Machine-learning estimates, not calculations

ML-estimated r2SCAN+rVV10 run on CoAl(110) on ZnF2(100) (rutile structure) (remark: this method has passed no lab check, and failed one on pairs that react) finished: ideal work of separation = 0.9 J/m²
ML-estimated r2SCAN+rVV10 run on TiN(001) on TaC(001) (rock salt structure) (remark: this method has passed no lab check, and failed one on pairs that react) finished: ideal work of separation = 1.3 J/m²
ML-estimated r2SCAN+rVV10 run on NiTe2(0001)/Cu(111) interface finished: ideal work of separation = 1.56 J/m²
ML-estimated r2SCAN+rVV10 run on Rh(111)/SrCl2(111) interface (remark: this method failed a lab check: work of separation) finished: ideal work of separation = 0.71 J/m²
ML-estimated r2SCAN+rVV10 run on YB4(100)/PtIn2(111) interface finished: ideal work of separation = 2.09 J/m²
ML-estimated r2SCAN+rVV10 run on RuP2(101)/TiS2(0001) interface finished: ideal work of separation = 0.97 J/m²
ML-estimated r2SCAN+rVV10 run on Ni2Si(001)/AlN(10-10) interface (remark: this method failed a lab check: work of separation) finished: ideal work of separation = 2.76 J/m²
ML-estimated r2SCAN+rVV10 run on ScAlO3(110)/AlN(10-10) interface finished: ideal work of separation = 2.5 J/m²
ML-estimated r2SCAN+rVV10 run on V5Si3(110)/trigonal SiO2(10-11) interface (remark: this method failed a lab check: work of separation) finished: ideal work of separation = 3.29 J/m²
ML-estimated r2SCAN+rVV10 run on Na(110)/SrNbO3(100) interface finished: ideal work of separation = 0.75 J/m²
ML-estimated r2SCAN+rVV10 run on Ca(001) on an OsB2(210) substrate (remark: this method has passed no lab check, and failed one on pairs that react) finished: ideal work of separation = 2.44 J/m²
ML-estimated r2SCAN+rVV10 run on Ni(110)/YCuS2(100) interface (remark: this method failed a lab check: work of separation) finished: ideal work of separation = 1.73 J/m²
ML-estimated r2SCAN+rVV10 run on NiB(110)/Cu2MgSiS4(010) interface (remark: this method failed a lab check: work of separation) finished: ideal work of separation = 1.33 J/m²
ML-estimated r2SCAN+rVV10 run on Pd(111)/RbO(011) interface (remark: this method failed a lab check: work of separation) finished: ideal work of separation = 0.66 J/m²
ML-estimated r2SCAN+rVV10 run on Mo2C(111)/TmIn3(110) interface finished: ideal work of separation = 3.11 J/m²
ML-estimated r2SCAN+rVV10 run on P-6m2 LiPd(0001) on R-3m Bi2Te3(0001) (remark: this method failed a lab check: work of separation) finished: ideal work of separation = 1.31 J/m²
ML-estimated r2SCAN+rVV10 run on PrB6(111)/Rb2Te(111) interface (remark: this method failed a lab check: work of separation) finished: ideal work of separation = 0.53 J/m²
ML-estimated r2SCAN+rVV10 run on Cmcm HfSi2(021) on Cmcm YGe3(001) finished: ideal work of separation = 1.82 J/m²
ML-estimated r2SCAN+rVV10 run on LuPd(100)/Li2AgSb(110) interface (remark: this method failed a lab check: work of separation) finished: ideal work of separation = 1.88 J/m²
ML-estimated r2SCAN+rVV10 run on LaRu2(100)/Nb3B4(101) interface finished: ideal work of separation = 4.34 J/m²
ML-estimated r2SCAN+rVV10 run on Nb(111)/AlP(100) interface (remark: this method failed a lab check: work of separation) finished: ideal work of separation = 3.87 J/m²
ML-estimated r2SCAN+rVV10 run on RbI(110)/Ca2Al2O5(010) interface finished: ideal work of separation = 0.65 J/m²
ML-estimated r2SCAN+rVV10 run on Nb2C(100)/Ta5B6(010) interface finished: ideal work of separation = 4.39 J/m²
ML-estimated r2SCAN+rVV10 run on CrB4(001)/FeAs2(010) interface (remark: this method failed a lab check: work of separation) finished: ideal work of separation = 2.56 J/m²
ML-estimated r2SCAN+rVV10 run on P63/mcm Ta5N6(0001) on Cmcm InBr(010) (remark: this method failed a lab check: work of separation) finished: ideal work of separation = 1.49 J/m²
ML-estimated r2SCAN+rVV10 run on AgMg(110) on a Sc-terminated ScB2(0001) substrate (remark: this method has passed no lab check, and failed one on pairs that react) finished: ideal work of separation = 2.29 J/m²
ML-estimated r2SCAN+rVV10 run on ScPtSb(110)/GdGaO3(001) interface finished: ideal work of separation = 1.57 J/m²
ML-estimated r2SCAN+rVV10 run on Ag(110)/ThRh3(111) interface finished: ideal work of separation = 2.46 J/m²
ML-estimated r2SCAN+rVV10 run on Sn(100)/Bi2Te2Se(0001) interface (remark: this method failed a lab check: work of separation) finished: ideal work of separation = 0.36 J/m²
ML-estimated r2SCAN+rVV10 run on V2GaC(0001)/SrGa2Te4(110) interface (remark: this method failed a lab check: work of separation) finished: ideal work of separation = 2.64 J/m²
ML-estimated r2SCAN+rVV10 run on Pm-3m TiRu(110) on P21/m TaSe3(001) finished: ideal work of separation = 2.44 J/m²
ML-estimated r2SCAN+rVV10 run on Pd(100)/Bi2SiO5(110) interface (remark: this method failed a lab check: work of separation) finished: ideal work of separation = 1.23 J/m²